Estimated by a model fitted to DFT

Q: What does ML-HSE give for Ge on Zr's site next to Li on Hf's site in HfZrO4 (Pc) (an ordered alloy)?
A: The binding energy of the complex for Ge$_\text{Zr}^{+1}$ + Li$_\text{Hf}^{0}$ → (Ge$_\text{Zr}$–Li$_\text{Hf}$)$^{+1}$ (isolated defects minus complex) is 0.8 eV.

Q: What does ML-HSE give for N on C's site next to interstitial Ni in C (Fd-3m)?
A: The binding energy of the complex for N$_\text{C}^{0}$ + Ni$_\text{i}^{0}$ → (N$_\text{C}$–Ni$_\text{i}$)$^{0}$ (isolated defects minus complex) is 2.05 eV.

Q: What does ML-predicted HSE give for a Zn–P defect pair (Zn$_\text{Si}$–P$_\text{Si}$) in α-quartz silica (P3$_{2}$21)?
A: The binding energy of the complex for E$_{F}$ at the CBM (isolated defects minus complex) is -0.52 eV.

Task: estimate the ML-estimated HSE result for Ta on Hf's site next to W on Hf's site in monoclinic HfO2 (P21/c).
Answer: binding energy of the complex for E$_{F}$ at midgap (isolated defects minus complex) -0.12 eV

Task: estimate the ML-predicted HSE result for Br on O's site next to interstitial Li in bixbyite In2O3 (Ia-3).
Answer: binding energy of the complex for neutral pair from neutral constituents (isolated defects minus complex) -0.23 eV

Q: What does ML-HSE give for a Cr–Sc defect pair (Cr$_\text{i}$–Sc$_\text{Ti}$) in tetragonal strontium titanate?
A: The binding energy of the complex for neutral pair from neutral constituents (isolated defects minus complex) is 2.96 eV.

Q: What does ML-estimated HSE give for a Li–Se defect pair (Li$_\text{i}$–Se$_\text{N}$) in GaN (gallium nitride)?
A: The binding energy of the complex for E$_{F}$ at the CBM (isolated defects minus complex) is -0.35 eV.

Task: estimate the ML-HSE result for a vacancy of Ga next to interstitial Cl in zinc-blende GaP (F-43m).
Answer: binding energy of the complex for V$_\text{Ga}^{-2}$ + Cl$_\text{i}^{0}$ → (V$_\text{Ga}$–Cl$_\text{i}$)$^{-2}$ (isolated defects minus complex) 2.33 eV

Task: estimate the estimated HSE result for a vacancy–Sc defect pair (V$_\text{Ga}$–Sc$_\text{Ga}$) in monoclinic gallium oxide.
Answer: binding energy of the complex for Sc$_\text{Ga}^{0}$ + V$_\text{Ga}^{-1}$ → (Sc$_\text{Ga}$–V$_\text{Ga}$)$^{-1}$ (isolated defects minus complex) 0.07 eV

Task: estimate the ML-predicted HSE result for Be on Ga's site next to a vacancy of Ga in InGaZnO4 (P2/m) (an ordered alloy).
Answer: binding energy of the complex for neutral pair from neutral constituents (isolated defects minus complex) 0.92 eV

Task: estimate the estimated HSE result for a W–Mg defect pair (W$_\text{Zr}$–Mg$_\text{Zr}$) in monoclinic zirconia (P2$_{1}$/c).
Answer: binding energy of the complex for Mg$_\text{Zr}^{-2}$ + W$_\text{Zr}^{+1}$ → (Mg$_\text{Zr}$–W$_\text{Zr}$)$^{-1}$ (isolated defects minus complex) 0.61 eV

Q: What does ML-estimated HSE give for a N–Mg defect pair (N$_\text{i}$–Mg$_\text{Si}$) in 4H-silicon carbide (P6$_{3}$mc)?
A: The binding energy of the complex for Mg$_\text{Si}^{-2}$ + N$_\text{i}^{0}$ → (Mg$_\text{Si}$–N$_\text{i}$)$^{-2}$ (isolated defects minus complex) is 0.53 eV.